Approximate values from a learned model for possibly hypothetical materials

monoclinic MgBi<sub>12</sub>O<sub>20</sub> [C2] by ML-HSE06 => electronic dielectric constant 5.65
monoclinic AuHgMgLuS<sub>4</sub> [P2/m] by ML-HSEsol => electronic dielectric constant 5.47
TlPaOBr4 [C2/m] by ML-HSE06 => electronic dielectric constant 4.03
AcY3Se8 [P213] by ML-r2SCAN => high-frequency dielectric constant ε<sub>∞</sub> (r2SCAN) 8.7
monoclinic WGa<sub>2</sub>Mg<sub>2</sub>BaN<sub>6</sub> [Cm] by ML-r2SCAN => electronic dielectric constant 5.45
orthorhombic Bi<sub>2</sub>OSF<sub>2</sub> [Pmc2<sub>1</sub>] by ML-r2SCAN and r2SCAN+rVV10 => electronic dielectric constant 5.96
I6H4Cl2N2NiS [Pmma] by ML-HSE06 => electronic dielectric constant 5.03
tetragonal AlMgLaTe<sub>4</sub> [I-4] by ML-r2SCAN => high-frequency dielectric constant ε<sub>∞</sub> (r2SCAN) 8.2
monoclinic CoRuAlO<sub>5</sub> [P2<sub>1</sub>/c] by ML-HSE06 => electronic dielectric constant 6.10
CuIn3P2S2 [P-4m2] by ML-r2SCAN => high-frequency dielectric constant ε<sub>∞</sub> (r2SCAN) 9.9
tetragonal TaKSi<sub>2</sub>O<sub>7</sub> [P4bm] by ML-r2SCAN => electronic dielectric constant 2.96
MnCrV2O8 [P-1] by ML-HSE06, on the structure from r2SCAN+U => electronic dielectric constant 5.76
monoclinic Be<sub>2</sub>Ge<sub>2</sub>Sb<sub>3</sub>P [C2] by ML-r2SCAN => electronic dielectric constant 13.8
monoclinic Na<sub>2</sub>B<sub>12</sub>C<sub>12</sub> [P2<sub>1</sub>/c] by ML-r2SCAN => electronic dielectric constant 6.64
Mg14ZnNiO16 [Pmmm] by ML-r2SCAN+U and PBEsol+U => electronic dielectric constant 3.42
monoclinic AlNiNa<sub>2</sub>O<sub>4</sub> [P2/m] by ML-HSE06 => electronic dielectric constant 4.10